Estimates for ideal, clean interfaces

According to estimated r²SCAN+rVV10, P63/mmc SrIn2P2(10-10) on Pm-3m BaZrO3(110) has a W_sep of 0.6 J/m^2.
According to estimated r²SCAN+rVV10, P-3m1 MgBe2N2(0001) on 4H SiC(10-10) has a W_sep of 2.79 J/m^2.
According to estimated r²SCAN+rVV10, Ir₂Si(010) (Pnma) grown on LuRh₂(110) (Fd3̄m) has a W_sep of 4.42 J/m^2.
According to estimated r²SCAN+rVV10, I4/m Ti5Se4(110) on P6/mmm ScB2(11-20) has a W_sep of 1.87 J/m^2.
According to estimated r²SCAN+rVV10, Pnma Ca2Si(100) on Pm-3m BaZrO3(100) has a W_sep of 1.7 J/m^2.
According to estimated r²SCAN+rVV10, the LaScO₃(100)–Na(110) interface (remark: this method failed a lab check: a work of adhesion's change between two substrates) has a W_sep of 0.68 J/m^2.
At the estimated r²SCAN+rVV10 level, Hf₃Ge₂(111) (P4/mbm) grown on BaH₂(100) (Pnma) (remark: this method failed a lab check: work of separation) shows a W_sep of 1.68 J/m^2.
According to estimated r²SCAN+rVV10, YSb(100) (Fm3̄m) grown on MgF₂(100) (P4₂/mnm) (remark: this method failed a lab check: work of separation) has a W_sep of 0.46 J/m^2.
At the estimated r²SCAN+rVV10 level, TbPO₄(100) (I4₁/amd) grown on Cu₂CdSnTe₄(101) (I4̄2m) shows a W_sep of 0.41 J/m^2.
At the estimated r²SCAN+rVV10 level, AuI(001) (P4₂/ncm) grown on 6H SiC(101̄0) shows a W_sep of 0.84 J/m^2.
According to estimated r²SCAN+rVV10, CsPbCl₃(100) (Pm3̄m) grown on FeP₂(101) (Pnnm) has a W_sep of 0.64 J/m^2.